Crystal & Theory & Unrelaxed work of separation W$_{sep}$ [J/m2] \\
\hline
1L-Sb$_{2}$Te$_{3}$ on a Td-WTe$_{2}$ electrode & ML-r2SCAN+rVV10 & 0.3 \\
1L-α-In$_{2}$Se$_{3}$ (tetrahedral In down) on a RhTe$_{2}$ electrode & ML-r2SCAN+rVV10 & 0.3 \\
1L-MoTe$_{2}$ on a NiSi$_{2}$(111) electrode & ML-r2SCAN+rVV10 & 0.4 \\
monolayer Sb2Te3 on ZrTe2 & ML-r2SCAN+rVV10 & 0.3 \\
1L-TiS$_{3}$ on an Al(111) electrode & ML-r2SCAN+rVV10 & 1.4 \\
1L-MoSSe (Se side down) on a VSe$_{2}$ electrode & ML-r2SCAN+rVV10 & 0.3 \\
1L-PdS$_{2}$ on an Ag(100) electrode & ML-r2SCAN+rVV10 & 0.8 \\
1L-phosphorene on a Co(10-10) electrode & ML-r2SCAN+rVV10 & 3.8 \\
1L-SnSe on a CoSi$_{2}$(111) electrode & ML-r2SCAN+rVV10 & 0.9 \\
1L-ZrSe$_{2}$ on a CoSi$_{2}$(110) electrode & ML-r2SCAN+rVV10 & 0.8 \\
1L-PdS$_{2}$ on a Nb$_{2}$CS$_{2}$ electrode & ML-r2SCAN+rVV10 & 0.3 \\
1L-InSe on a Ti(11-20) electrode & ML-r2SCAN+rVV10 & 5.7 \\